Estimated by a model fitted to DFT

Formula; Theory; Remark; Interfacial work of separation [J/m^2]
Ag(001) bonded to wurtzite-type GaN(112̄0); estimated r2SCAN+rVV10; this method failed its lab check; 1.24
VN(100)/LiNbO₂(0001) junction; estimated r2SCAN+rVV10; this method failed a lab check: work of separation; 0.98
Pt₂Si(101)/K₂S(111) junction; estimated r2SCAN+rVV10; this method failed a lab check: work of separation; 0.62
Pt₂Si(112)/YIr₂(100) junction; estimated r2SCAN+rVV10; -; 3.75
Pd₇Se₂(001)/CuBSe₂(101) junction; estimated r2SCAN+rVV10; this method failed a lab check: work of separation; 1.57
P-6m2 WC(10-10) on Pm-3m NdCd(111); estimated r2SCAN+rVV10; -; 3.05
P-6m2 MoC(10-10) on R-3 CaSnO3(0001); estimated r2SCAN+rVV10; this method failed a lab check: work of separation; 0.69
Fe(110)/Zr₅Al₃C(101̄1) junction; estimated r2SCAN+rVV10; -; 3.48
LaCuO₃(011̄2)/Pd(110) junction; estimated r2SCAN+rVV10; -; 2.55
YSb(100)/PtIn₂(110) junction; estimated r2SCAN+rVV10; -; 1.17
Ta(111)/SnTe(111) junction; estimated r2SCAN+rVV10; this method failed a lab check: work of separation; 2.95
Cmcm LaRh(010) on Pnma CaZrO3(010); estimated r2SCAN+rVV10; this method failed a lab check: work of separation; 2.19
Fm-3m ThSe(100) on F-43m InP(100); estimated r2SCAN+rVV10; this method failed a lab check: work of separation; 1.36
Ta₆S(001)/InSe(0001) [P6₃/mmc] junction; estimated r2SCAN+rVV10; this method failed a lab check: work of separation; 2.36
P6/mmm YCu5(10-10) on Fm-3m Ag(100); estimated r2SCAN+rVV10; -; 2.29
ZrGe₂(021)/orthorhombic CsPbBr₃(010) junction; estimated r2SCAN+rVV10; this method failed a lab check: work of separation; 0.52